Estimates, from a fitted model

# ML-estimated total thermal conductivity [W/(m K)]; ML-estimated bulk modulus B [GPa]; ML-estimated Hill shear modulus [GPa]
NbNiSn (F-43m, no. 216) 7.2, 150, 64
CsGe2Cl5 0.55, 12, 7.3
Zr0.86Ti0.14CoSb 11.3, 130, 80
Re3P7 17.6, 210, 144
Gd6NiGe2 (P-62m, no. 189) 2.99, 55, 29.0
BaCuSb 2.58, 49, 31.4
Sm2Hf2O7 1.96, 180, 94
NaPb2Cl5 0.52, 23, 10.1
Fe1.9Mg0.1SiO4 2.96, 140, 53
BeO5 3.72, 15, 13.2
CsRb5Se3 0.97, 16, 6.4
CsBiTe2 (Fm-3m) 0.56, 26, 14.3
ZnTlSbCdS4 0.71, 30, 15.1
Rb3Bi2I6Cl3 0.236, 14, 6.9
Tm2Co12P7 3.30, 190, 95
ordered In0.75Al0.25Sb 5.3, 49, 24.4
Tl2B11S2O25 2.49, 35, 22.2
ZnI 2.59, 20, 9.2
AlTe2Tl (I4/mcm) 0.61, 23, 15.1
SrCrSbO 2.99, 66, 39.1
NbSiP 14.8, 180, 117
CuI2 1.48, 18, 8.8
Na2O8SiTeTi 1.83, 80, 46.6
Tl3PS3 0.451, 21, 6.3
Zn0.39Cd0.61Te 2.38, 44, 17.1
C2Nb4O13 2.70, 80, 44.5
Co0.2Cu0.8F2 2.44, 76, 28.5
MnInGa2 (Fm-3m, no. 225) 16.1, 73, 35.4
Cd4Te2W3Se8 1.21, 35, 18.1
YTiCrFeS6 1.17, 74, 40.6
SmSbPd 1.99, 90, 42.1
Mg3ZrSi3O11 3.02, 140, 71